ML estimates for known or invented materials (not simulated directly).

With ML-r²SCAN, we obtain for In3MgSc3Se8 [R-3m] a resistivity times mean free path of 136 ×10⁻¹⁶ Ω m².

With ML-r²SCAN, we obtain for Sr2PdGa3Sn4 [P-4m2] a reflectance (dip in reflectance) of 54.9 %.

Calculations on NiAuIn2 [Imm2] with ML-r²SCAN yield a reflectance (650 nm) of 59.4 %.

Calculations on SmZrNbO6 [P4_2nm] with ML-r2SCAN+U and HSE06 yield an ionic permittivity of 34.8.

With ML-r2SCAN+rVV10, we obtain for Ni7Te8 [P4/mmm] a cohesive energy of 3.74 eV/atom.

With ML-r²SCAN, we obtain for La3YCu4 [R32] a wavelength (dip in reflectance) of 445 nm.

With ML-r²SCAN, we obtain for Co4Ir5Pd6 [Cmc2_1] a colour CIELAB (L*) of 86.9.

Calculations on a Pm-3n Nb3Ge(100)/Pm-3m NiAl(110) stack with ML-r2SCAN+rVV10 yield a contact potential of -1.13 eV.